{"formula": "La2Cu4GaGe3", "sg": "No. 115", "xc": "ML-DFT-r2SCAN", "plasmonic quality −ε1/ε2 at 633 nm": 0.03}
{"formula": "Ca2SnCl6", "sg": "P-31m", "xc": "ML-r2SCAN+rVV10", "hole mass (in the ab plane) [m_e]": 1.56}